{"compound": "crystalline HfN/SiO₂", "method": "ML-DFT-r2SCAN", "remark": "a learned potential made the glass", "unrelaxed work of separation [J/m²]": 0.72}
{"compound": "crystalline Ta₃Zr/HfO₂, with 2 interfacial O atoms per nm²", "method": "ML-DFT-r2SCAN", "remark": "a learned potential made the glass", "unrelaxed work of separation [J/m²]": 3.27}
{"compound": "largely disordered Al₃Pt/HfSiO₄", "method": "ML-DFT-r2SCAN", "remark": "a learned potential made the glass", "unrelaxed work of separation [J/m²]": 1.60}
{"compound": "ZrOs/ZrO₂", "method": "ML-DFT-r2SCAN", "remark": "a learned potential made the glass", "unrelaxed work of separation [J/m²]": 3.83}
{"compound": "crystalline Mo₃YN₄/HfSiO₄", "method": "ML-DFT-r2SCAN", "remark": "a learned potential made the glass", "unrelaxed work of separation [J/m²]": 1.51}
{"compound": "AlAu/HfSiO₄", "method": "ML-DFT-r2SCAN", "remark": "a learned potential made the glass", "unrelaxed work of separation [J/m²]": 1.12}
{"compound": "crystalline WN/HfSiO₄", "method": "ML-DFT-r2SCAN", "remark": "a learned potential made the glass", "unrelaxed work of separation [J/m²]": 1.38}
{"compound": "HfBa/HfO₂", "method": "ML-DFT-r2SCAN", "remark": "a learned potential made the glass", "unrelaxed work of separation [J/m²]": 2.41}